Estimated by a model fitted to DFT

Task: estimate the ML-r2SCAN+rVV10 result for the SrNiF6(11-20)/BeO2H2(001) interface.
Answer: work of separation 0.7 J/m²